Machine-learning estimates, not calculations

## Pnnm Pd2B(110) on C2/c BiO2(100)
surrogate r²SCAN+rVV10 results
remark: this method failed a lab check: work of separation
work of separation: 1.1 J/m²

## Pm-3m ScPt3(110) on P63/mmc Mg(10-11)
surrogate r²SCAN+rVV10 results
work of separation: 3.9 J/m²

## Pd2Si(11-21) [P-62m] covered by NdZn(100) [Pm-3m]
surrogate r²SCAN+rVV10 results
work of separation: 2.8 J/m²

## CaCO3(10−14) covered by Ta(110)
surrogate r²SCAN+rVV10 results
remark: this method failed a lab check: a work of adhesion's change between two substrates
work of separation: 1 J/m²

## CaMoO4(001) covered by Sr(001)
surrogate r²SCAN+rVV10 results
remark: this method failed a lab check: a work of adhesion's change between two substrates
work of separation: 1 J/m²

## CuAlTe2(110) [I-42d] covered by W(100) [Pm-3n]
surrogate r²SCAN+rVV10 results
remark: this method failed a lab check: work of separation
work of separation: 2.5 J/m²

## PbTi3O7(101) [P2_1/m] covered by HfO2(100) [Pca2_1]
surrogate r²SCAN+rVV10 results
work of separation: 1.2 J/m²

## Cmc21 Rb2S3(010) on Cmce Bi2TeO6(010)
surrogate r²SCAN+rVV10 results
work of separation: 0.8 J/m²

## CuPd(110) on B-ended HfB2(0001) (aluminium diboride structure)
surrogate r²SCAN+rVV10 results
remark: this method has passed no lab check, and failed one on pairs that react
work of separation: 4.1 J/m²

## Ba2ZnAs2(010) [Ibam] covered by Nb5B6(010) [Cmmm]
surrogate r²SCAN+rVV10 results
remark: this method failed a lab check: work of separation
work of separation: 2 J/m²

## Cmcm HfGe2(010) on P-3m1 Sb2Te(0001)
surrogate r²SCAN+rVV10 results
work of separation: 1.1 J/m²

## Fm-3m ZrN(100) on Fddd TiSi2(111)
surrogate r²SCAN+rVV10 results
work of separation: 1.8 J/m²